Surrogate-model predictions

Within estimated HSE06, the (Si_Ge + Na_i) complex in α-quartz germanium dioxide is found to have an E_b for neutral pair from neutral constituents (positive = bound) of 0.06 eV.

Within ML-predicted HSE06, Lu on Ga's site next to Se on As's site in zinc-blende GaAs in F-43m is found to have an E_b for neutral pair from neutral constituents (positive = bound) of 0.18 eV.

The (Al_In + Be_In) complex in c-indium oxide was studied in ML-estimated HSE06, where its E_b for Al_In^0 + Be_In^+1 → (Al_In-Be_In)^+1 (positive = bound) equals 0.29 eV.

Within ML-estimated HSE06, the (W_Al + Ni_i) complex in sapphire (alumina) is found to have an E_b for W_Al^-2 + Ni_i^0 → (W_Al-Ni_i)^-2 (positive = bound) of 1.6 eV.

Within estimated HSE06, the (Si_Zn + Va_S) complex in zincblende zinc sulfide is found to have an E_b for Si_Zn^0 + Va_S^-1 → (Si_Zn-Va_S)^-1 (positive = bound) of 1.46 eV.

Within ML-predicted HSE06, the (Co_C + C_i) complex in diamond (carbon) is found to have an E_b for Co_C^+1 + C_i^+1 → (Co_C-C_i)^+2 (positive = bound) of 2.97 eV.

Within surrogate HSE06, the (Re_Zn + Va_Ga) complex in monoclinic IGZO in P2/m (an ordered alloy) is found to have an E_b for neutral pair from neutral constituents (positive = bound) of 5.76 eV.

Within ML-HSE06, the (Al_Si + Na_Si) complex in beta-silicon nitride is found to have an E_b for Al_Si^-1 + Na_Si^-3 → (Al_Si-Na_Si)^-4 (positive = bound) of -1.77 eV.

The (Al_W + Zn_W) complex in 2H-tungsten diselenide was studied in estimated HSE06, where its E_b for Al_W^-1 + Zn_W^-1 → (Al_W-Zn_W)^-2 (positive = bound) equals 0.32 eV.

Ag on La's site next to a vacancy of Al in rhombohedral LaAlO3 in R-3c was studied in estimated HSE06, where its E_b for Ag_La^-2 + Va_Al^-3 → (Ag_La-Va_Al)^-5 (positive = bound) equals -0.66 eV.

The (Ga_Mg + Li_i) complex in B1 magnesium oxide was studied in ML-predicted HSE06, where its E_b for Ga_Mg^-1 + Li_i^+1 → (Ga_Mg-Li_i)^0 (positive = bound) equals 0.8 eV.

Au on Si's site next to Ti on Si's site in diamond cubic Si in Fd-3m was studied in surrogate HSE06, where its E_b for Fermi level at the valence band maximum (positive = bound) equals 0.67 eV.

The (Lu_Hf + Y_Hf) complex in ferroelectric orthorhombic hafnium oxide was studied in ML-estimated HSE06, where its E_b for Lu_Hf^0 + Y_Hf^+1 → (Lu_Hf-Y_Hf)^+1 (positive = bound) equals 0.75 eV.

The (C_N + N_i) complex in α-gallium nitride was studied in ML-HSE06, where its E_b for neutral pair from neutral constituents (positive = bound) equals 2.59 eV.

The (Ag_Zr + H_i) complex in monoclinic zirconia in P21/c was studied in ML-estimated HSE06, where its E_b for Fermi level at the host's own trapped hole's level (positive = bound) equals 0.21 eV.

Within ML-predicted HSE06, the (C_i + Li_i) complex in diamond-cubic germanium in Fd-3m is found to have an E_b for C_i^0 + Li_i^+1 → (C_i-Li_i)^+1 (positive = bound) of 0.65 eV.